ML-DD-RSH-CAM predicts that a native O interstitial (Oᵢ) in monoclinic SrMgIn₂O₅ [C2/m, #12] (remark: further charges may be stable) has a (+1/0) donor level above the valence band of 1.61 eV.

ML-r²SCAN+rVV10 with HSE06 band edges predicts that Fm3̄m SnTe(110)/P4̄m2 AlGaAs₂(112) [zincblende (110)] has a valence band step from the substrate to the film of 0.71 eV.

ML-HSE06 predicts that Si replacing N (Si_N) in orthorhombic CaTi₂Ta₄N₁₀ [Amm2, #38] (remark: further charges may be stable) has a (0/-1) acceptor level above the valence band of 1.60 eV.

ML-r²SCAN+rVV10 predicts that a-In₀.₀₆Ge₀.₂₅Se₀.₆₉ (remark: a learned potential made the glass) has a formation energy of -0.22 eV atom⁻¹.

ML-HSE06 with spin-orbit coupling where it matters, over all directions predicts that monoclinic Hg₂V₂O₇ [C2/m, #12] has an electron effective mass of 1.13 m₀.

ML-r²SCAN+rVV10 gives Li2MgSiS4 [Pmn21] a direction-averaged phonon thermal conductivity of the isotopically pure crystal at room temperature from the Boltzmann transport equation with r2SCAN of 9.2 W m-1 K-1.

ML-r²SCAN with HSE06's shift predicts that a-Hf₀.₅₆Al₀.₂₃Si₀.₂₁O₁.₈₈₅ (remark: a learned potential made the glass; this method failed a lab check) has a predicted Eg (Tauc) of 5.78 eV.

ML-r²SCAN with HSE06 band edges predicts that the Ta₂AlC/ZnO(0001̄) interface (remark: this method failed a lab check) has a Schottky barrier height for electrons of 0.06 eV.

ML-r²SCAN with HSE06 band edges gives the GdB₂/BeTe(001) interface (remark: this method failed a lab check; 4f levels left out) a Schottky barrier height for electrons of 1.31 eV.

ML-r2SCAN predicts that the orthorhombic LaFeI₂Cl₄ (100) surface [Amm2, #38] has a surface formation energy of 0.05 J/m².

ML-r²SCAN+rVV10 predicts that tetragonal IrGa₂Sb [P4₂nm, #102] has a predicted band-gap energy of 0.00 eV.

ML-HSE06+SOC gives a GaSb/In₀.₃₁₂₅Al₀.₆₈₇₅As₀.₄₃₇₅Sb₀.₅₆₂₅ heterostructure (substrate: AlSb(001)) (remark: this method failed a lab check) a valence band step from the second layer to the first layer of 0.48 eV.